Approximate values from a learned model for real and hypothetical materials (not calculations):

compound  theory  remark  ideal work of separation [J/m2]
antiperovskite Sr3BiN(110) deposited on tetragonal Na2HgO2(001)  ML-r2SCAN+rVV10  this method failed a lab check  0.68